Machine-learning estimates, not calculations

Co2B (101) deposited on AuSn4 (001) by ML-r2SCAN+rVV10 => W_sep 2.6 J m-2
Ni3N (0001) deposited on Pb (111) by ML-r2SCAN+rVV10 => W_sep 2.59 J m-2
C2/m TaAs2(10-1) on Immm CsS(010) by ML-r2SCAN+rVV10 (remark: this method failed a lab check: work of separation) => W_sep 0.54 J m-2
Zr2Se (010) deposited on K3Sb (10-10) by ML-r2SCAN+rVV10 (remark: this method failed a lab check: work of separation) => W_sep 0.71 J m-2
HoAs (100) deposited on V2B3 (010) by ML-r2SCAN+rVV10 => W_sep 2.74 J m-2
Nb(110) on MoO3(100) (molybdite structure) by ML-r2SCAN+rVV10 (remark: this method failed a lab check: a work of adhesion's change between two substrates) => W_sep 3.63 J m-2
Ibam SiS2(100) on Fd-3m Ge(111) by ML-r2SCAN+rVV10 => W_sep 0.3 J m-2
VN (100) deposited on MgGeP2 (101) by ML-r2SCAN+rVV10 (remark: this method failed a lab check: work of separation) => W_sep 1.03 J m-2
AuSn (10-10) deposited on Nb3Se4 (11-20) by ML-r2SCAN+rVV10 => W_sep 0.7 J m-2
AlP (111)A deposited on CeO2 (111) by ML-r2SCAN+rVV10 => W_sep 2.1 J m-2
CaTiO3 (001) deposited on Cu3TaSe4 (110) by ML-r2SCAN+rVV10 => W_sep 0.86 J m-2
Pm-3m LaZn(110) on P63/mmc Sm(0001) by ML-r2SCAN+rVV10 => W_sep 1.93 J m-2